Neural-network predictions for possibly hypothetical materials (not first-principles results)

## PdCrGeO6 (P42nm)
ML-r2SCAN and PBEsol+U results
electronic polarisability: 16.5 Å³ per formula unit

## MnCr3PWO12 (P42nm)
ML-DFT-HSE06 results
electronic polarisability: 27.0 Å³ per formula unit

## AgInSe2 (I-42d)
ML-DFT-r2SCAN results
electronic polarisability: 18.4 Å³ per formula unit

## GdSbTe2S (R3m)
ML-DFT-HSE06 results
electronic polarisability: 29.0 Å³ per formula unit

## Li2InRhO4 (P2/m)
ML-DFT-r2SCAN results
electronic polarisability: 10.7 Å³ per formula unit

## K2MnSe2 (Ibam)
ML-r2SCAN+rVV10 and HSE06 results
electronic polarisability: 17.0 Å³ per formula unit

## CaAg6F8 (R-3)
ML-DFT-HSE06 results
electronic polarisability: 21.7 Å³ per formula unit

## Ba2SnCu2HgO6 (C2)
ML-r2SCAN and HSE06 results
electronic polarisability: 26.6 Å³ per formula unit

## Tm4CuNi3O8 (P-3m1)
ML-DFT-r2SCAN results
electronic polarisability: 31.9 Å³ per formula unit

## rhombohedral LaWN3
ML-DFT-r2SCAN results
electronic polarisability: 12.3 Å³ per formula unit

## NaBO2 (I-42d)
ML-DFT-HSE06 results
electronic polarisability: 2.82 Å³ per formula unit

## La2(CN2)3 (R-3c)
ML-DFT-r2SCAN results
electronic polarisability: 21.6 Å³ per formula unit